# A fitted model's guesses for known or invented materials

[ML-r²SCAN+rVV10] Rb4KPu3O12(321) (Im-3m): IP = 4.14 eV
[ML-r²SCAN+rVV10] Mn6S5(131) (C2/m): IP = 4.55 eV
[ML-DFT-r2SCAN] LiLu2O2(LaO3) (Pbam), (201) face: IP = 5.11 eV
[ML-r²SCAN+rVV10] AgAuSc2O4(10-14) (R-3m): IP = 4.89 eV
[ML-DFT-r2SCAN] MgNO3(111) (Cmcm): IP = 6.36 eV
[ML-DFT-r2SCAN] Rb3NaV2O7(111) (C2/m): IP = 5.00 eV
[ML-r²SCAN+rVV10] SrHo2Te2Se2(111) (P2/m) (remark: 4f levels left out): IP = 5.21 eV
[ML-DFT-r2SCAN] Al2Ga3B3As8 (I-42m), (102) surface: IP = 5.24 eV
[ML-r²SCAN+rVV10] LiGeS (P213), (100) surface: IP = 4.70 eV
[ML-DFT-r2SCAN] GaAlO3(11-20) (R3c): IP = 7.33 eV
[ML-DFT-r2SCAN] RaIn4Se7(010) (Pmn21): IP = 5.64 eV
[ML-DFT-r2SCAN] CaBi3O4SI (P4/nmm), (001) surface: IP = 6.22 eV